Predictions of a model fitted to DFT for known or invented materials (not simulated directly)

Task: estimate the ML-r²SCAN+U result for CoNbTe₄ (space group #109).
Answer: stiffness matrix element C33 75 GPa

Task: estimate the ML-DFT-r2SCAN result for CaZn₃Pt (space group #65).
Answer: stiffness matrix element C33 134 GPa